amorphous Al90Zr10 oxide; ML-r²SCAN+rVV10 (remark: a learned potential made the glass); mean coordination of the cations 4.79
amorphous Si15.9Sr11.3Hf6.4B4.2O62.2; ML-r²SCAN+rVV10 (remark: a learned potential made the glass); mean coordination of the cations 5.13
amorphous Sn22.8Al6.9Si4.8O65.5; ML-r²SCAN+rVV10 (remark: a learned potential made the glass); mean coordination of the cations 5.38
amorphous Zn18In15.1Sn8.8O58.2; ML-r²SCAN+rVV10 (remark: a learned potential made the glass); mean coordination of the cations 5.11